Machine-learning estimates, not calculations

monoclinic HfO2, Ca occupying one Hf site directly beside As substituting for O
functional: estimated HSE06
binding energy (positive if they attract) (between neutral defects): 3.78 eV